1. BaAc₂S₄ in I4̄2d, No. 122: ML-r2SCAN+rVV10 rigidity modulus 34.4 GPa
2. In₀.₁₈₇₅Ga₀.₈₁₂₅As₀.₆₂₅Sb₀.₃₇₅/In₀.₃₁₂₅Al₀.₆₈₇₅As₀.₇₅P₀.₂₅ heterostructure on a (001) InP substrate: ML-HSE06+SOC (remark: this method failed a lab check) conduction-band edge of In₀.₃₁₂₅Al₀.₆₈₇₅As₀.₇₅P₀.₂₅ above that of In₀.₁₈₇₅Ga₀.₈₁₂₅As₀.₆₂₅Sb₀.₃₇₅ 0.48 eV
3. Sr3MnO4 in Pca21, interstitial Sr: an ML model of the study of a defect (r2SCAN, against HSE06's band edges, with one trapped carrier's self-interaction removed) (remark: further charges may be stable) defect formation energy at mid-gap under the most favorable growth conditions 3.34 eV
4. Si₂Ag in Pnnm, No. 58: ML-r2SCAN resistivity ρ at 300 K 18.6 μΩ cm
5. amorphous SiO2/HfO2 with an oxide layer of 75% Sc and 25% Te: ML-r2SCAN (remark: a learned potential made the glass; this method failed a lab check; the HfO2 is largely crystalline) threshold voltage shift -0.282 V
6. Ga₃AlSb₄ in I4̄2m, No. 121, silicon incorporated on the gallium sublattice: ML-r2SCAN+rVV10 with HSE06 band edges (remark: further charges may be stable) E(1+/0) - E_VBM 1.09 eV
7. calcium(001)/fluorite-type thorium dioxide (111) interface: ML-r2SCAN+rVV10 (remark: this method failed a lab check) separation work 0.70 J/m2
8. Zn3PtO5 in P-1: ML-r2SCAN formation enthalpy -1.26 eV/atom